Estimates from a network trained on simulations for known or invented materials

[ML-DFT-HSE06] PbCd3(CO3)4 (R32): estimated band gap = 5.0 eV
[ML-DFT-HSE06] BaZn2Si2O7 (Cmcm), Fe dopant on a Zn site (remark: further charges may be stable): transition level above valence band (0/-1) = 5.1 eV